Properties predicted by machine learning (not calculations).

Task: estimate the ML-HSE06 + spin-orbit coupling result for an AlAs0.375P0.625/Al0.8125Ga0.1875As heterostructure, coherently strained to (001)-oriented GaAs (remark: this method failed a lab check).
Answer: valence band offset Ev(AlAs0.375P0.625) − Ev(Al0.8125Ga0.1875As) -0.32 eV

Q: What does ML-r²SCAN+rVV10 give for 1L hafnium disulfide in contact with lead(110)?
A: The unrelaxed work of separation W_sep is 0.48 J/m2.